Surrogate-model predictions

At the ML-HSE06 level, the Ca_Al-Nb_Al complex in 2H-AlN shows a Fermi-level-dependent binding energy at the valence band's top of -0.05 eV.

According to surrogate HSE06, Fe substituting for Al with Mg occupying one Al site as its nearest neighbour in θ-Al2O3 has a binding energy of the -2 complex of -0.48 eV.

At the surrogate HSE06 level, the first-neighbour pair formed by Au occupying one Si site and the Ni_i defect in diamond cubic Si (remark: shallow levels aren't counted) shows an energy of the +1/0 transition below the conduction band bottom of 0.94 eV.

At the ML-estimated HSE06 level, a complex of a Sc atom occupying a Zn site and a vacancy on the Zn site in crystalline InGaZnO4, with Ga and Zn ordered in rows shows a binding energy (positive if they attract) (Sc_Zn(+1) + v_Zn(+1) → Sc_Zn–v_Zn(+2)) of -0.18 eV.

According to estimated HSE06, the Sc_Hf substitutional defect in the first coordination shell of a single N interstitial in monoclinic HfO2 has a binding energy of the pair in charge state +2 of 1.4 eV.

According to surrogate HSE06, an interstitial O atom as a nearest neighbour of Te substituting for O in hexagonal La2O3 has a binding energy of the pair in charge state +6 of 1.94 eV.

According to ML-r2SCAN, W-site Ca with an adjacent W vacancy in W (bcc) has a kinetic barrier to long-range diffusion of 2.1 eV.

At the estimated HSE06 level, the Mg_B-K_i pair in hexagonal BN (remark: shallow levels aren't counted) shows a ε(+1/0) above the valence band maximum of 1.17 eV.

At the estimated HSE06 level, Sr on the Hf sublattice with a vacancy on the Zr sublattice as its nearest neighbour in Hf0.5Zr0.5O2 in hafnia's polar orthorhombic form, with Hf and Zr in alternate (001) planes shows a binding energy in the neutral charge state of 1.81 eV.

At the surrogate HSE06 level, the As_N-Nb_Ga pair in wurtzite GaN in P63mc shows a binding energy (positive if they attract) (between neutral defects) of 0.45 eV.

At the estimated HSE06 level, vanadium in an interstitial position next to an O interstitial in quartz (silica) in P3₂21 shows a pairing energy (neutral defects, energy released on pairing) of 4.84 eV.

According to estimated r2SCAN, the +1 state of C-site Fe with an adjacent C vacancy in SiC (3C) has a migration enthalpy of 4.77 eV.

At the ML-predicted HSE06 level, a complex of a single Be interstitial and the Fe_Mo substitutional defect at nearest-neighbour separation in molybdenite (MoS2) in P63/mmc (remark: shallow levels aren't counted) shows a +2/+1 thermodynamic level (from VBM) of 0.9 eV.

At the surrogate HSE06 level, N on the O sublattice adjacent to Al on the Ga sublattice in β-Ga2O3 shows a binding energy in the neutral charge state of -0.21 eV.

At the surrogate HSE06 level, S on O's site next to a vacancy of O in rutile SnO2 shows a binding energy evaluated at mid-gap of 0.72 eV.

At the estimated HSE06 level, the K interstitial directly beside one Mg atom in place of a host Si atom in Si2N2O in Cmc21 (remark: shallow levels aren't counted) shows a charge transition level (0/-1) below the conduction band minimum of 5.17 eV.

At the ML-HSE06 level, Nb on Si's site next to a vacancy of Si in β-Si3N4 (remark: shallow levels aren't counted) shows a location of ε(-2/-3) above the valence band edge of 3.13 eV.

According to ML-predicted HSE06, one Ta atom in place of a host W atom paired with one Li atom in an interstitial position at nearest-neighbour distance in 2H-WS2 has a binding energy with the Fermi level at the conduction band's bottom of 0.47 eV.

According to ML-r2SCAN, W_i in charge state +2 in rhombohedral YOF has a migration enthalpy of 1.91 eV.

According to estimated HSE06, one Mn atom in an interstitial position next to an interstitial F atom in SiGe, ordered as zinc blende (the real alloy is random) has a binding energy with the Fermi level at mid-gap of 0.78 eV.

According to estimated r2SCAN, interstitial Pd [0] in ZnTe (zinc-blende) has a kinetic barrier to long-range diffusion of 0.39 eV.

At the ML-HSE06 level, a complex of Sn on the Ga sublattice and O substituting for P at nearest-neighbour separation in zinc-blende GaP shows an association energy for O_P(+1) + Sn_Ga(+1) → O_P–Sn_Ga(+2) of -0.38 eV.

At the ML-predicted HSE06 level, P on Ge's site next to Zn on Ge's site in α-Ge shows a binding energy with pair and constituents neutral of 1.65 eV.

According to ML-r2SCAN, mobile interstitial Re, q = 0 in hafnon, HfSiO4 has an energy barrier for diffusion (excluding formation) of 1.19 eV.